At the ML-r²SCAN with HSE06's shift level, a-La₂O₃–SiO₂ (65.3 mol% La₂O₃, 34.7 mol% SiO₂) (remark: a learned potential made the glass; this method failed a lab check) shows an estimated Tauc optical gap of 5.3 eV.
At the ML-r²SCAN with HSE06's shift level, a-Ni₅₉Sb₃₅Se₆ (at.%) (remark: a learned potential made the glass; this method failed a lab check) shows an estimated Tauc optical gap of 2.2 eV.
At the ML-r²SCAN with HSE06's shift level, amorphous Ta62Se33S5 (remark: a learned potential made the glass; this method failed a lab check) shows an estimated Tauc optical gap of 2.5 eV.
At the ML-r²SCAN with HSE06's shift level, amorphous Hf83Lu17 oxynitride with 8% N (remark: a learned potential made the glass; this method failed a lab check) shows an estimated Tauc optical gap of 4.5 eV.
According to ML-r²SCAN with HSE06's shift, a-La₂₃As₂₅Se₅₂ (at.%) (remark: a learned potential made the glass; this method failed a lab check) has an estimated Tauc optical gap of 1.8 eV.
According to ML-r²SCAN with HSE06's shift, a-Ag₃₄Zn₁₁Se₅₅ (at.%) (remark: a learned potential made the glass; this method failed a lab check) has an estimated Tauc optical gap of 0.9 eV.
At the ML-r²SCAN with HSE06's shift level, a-HfO₂–ZrO₂–BaO (54 mol% HfO₂, 37 mol% ZrO₂, 9 mol% BaO) (remark: a learned potential made the glass; this method failed a lab check) shows an estimated Tauc optical gap of 5.3 eV.
According to ML-r²SCAN with HSE06's shift, a-HfO₂–Al₂O₃–La₂O₃–MgO (44.9 mol% HfO₂, 21.8 mol% Al₂O₃, 14.3 mol% La₂O₃, 19 mol% MgO) (remark: a learned potential made the glass; this method failed a lab check) has an estimated Tauc optical gap of 5.7 eV.